Learned estimates of DFT results (not simulated directly).

With ML-r2SCAN shifted to the HSE06 gap, we obtain for KLaO2 (P-4m2) a refractive index at long wavelengths of 1.79.